Formula; Symmetry; System; Method; Valence band maximum below the vacuum level [eV]
(0 0 1) NiScAlS4 surface; Imma; from the bulk band edges; ML-hybrid DFT (HSE06); 6.81
CdAlAsS; R3m; (11-20) surface, from the bulk band edges; ML-r2SCAN+rVV10; 5.74
CaS; Fm-3m; (111) surface, from the bulk band edges; ML-hybrid DFT (HSE06); 4.70
(1 0 -1) Tl5BiSe4 surface; C2/m; from the bulk band edges; ML-hybrid DFT (HSE06); 4.29
(2 0 -1) ZnAu2(CN)4 surface; C2/c; from the bulk band edges; ML-DFT (r2SCAN); 7.00
(0 1 0) BaCaCrF7 surface; P2/c; from the bulk band edges; ML-r2SCAN+U; 7.36
(0001) MgSnO3 surface; R-3; from the bulk band edges; ML-hybrid DFT (HSE06); 6.99
Y2O2Se; P-3m1; (0001) surface, from the bulk band edges; ML-DFT (r2SCAN); 4.75
(0 4 1) Ca5In2As6 surface; Pbam; from the bulk band edges; ML-hybrid DFT (HSE06); 3.96
(0 0 1) SrZrV2O8 surface; C2/m; from the bulk band edges; ML-DFT (r2SCAN); 5.72
Ca9Ge5; P63/m; (10-12) surface, from the bulk band edges; ML-DFT (r2SCAN); 2.76
RbPb2F5; Immm; (100) surface, from the bulk band edges; ML-DFT (r2SCAN); 6.25
(0001) LaNiPuO6 surface; P-31c; from the bulk band edges; ML-r2SCAN+U; 5.84
(1 1 0) CaLaAlSiO6 surface; F-43m; from the bulk band edges; ML-hybrid DFT (HSE06); 7.64
(2 2 1) K6Cr2PbO12 surface; P-1; from the bulk band edges; ML-DFT (r2SCAN); 5.42
(0 1 0) C8H8Br2CoN2Se2 surface; C222; from the bulk band edges; ML-r2SCAN+rVV10; 5.70